Machine-learning estimates, not calculations

{"compound": "trigonal Sm₂O₂S (0001) with a CsCl-type PrMg (100) overlayer", "method": "estimated r2SCAN+rVV10", "remark": "this method failed a lab check: work of separation", "interfacial work of separation [J m⁻²]": 1.92}
{"compound": "rhombohedral MoS₂ (0001) with an orthorhombic Nb₃B₄ (001) overlayer", "method": "estimated r2SCAN+rVV10", "remark": "this method failed a lab check: work of separation", "interfacial work of separation [J m⁻²]": 1.63}